Estimated by a model fitted to DFT

With ML-predicted r2SCAN+rVV10, we obtain for Fm-3m Au(100) on R-3 Ba2BiSbO6(11-20) (remark: this method failed a lab check: work of separation) an ideal work of separation of 0.82 J/m^2.

Calculations on Nb₃Pt(111) on top of Sc₃InN(111) with ML-predicted r2SCAN+rVV10 yield an ideal work of separation of 3.32 J/m^2.

Calculations on Fm-3m Rh(111) on P63/mmc Zr(0001) with ML-predicted r2SCAN+rVV10 yield an ideal work of separation of 5.69 J/m^2.

Calculations on Y₂C(0001) on top of hexagonal La(0001) with ML-predicted r2SCAN+rVV10 yield an ideal work of separation of 1.78 J/m^2.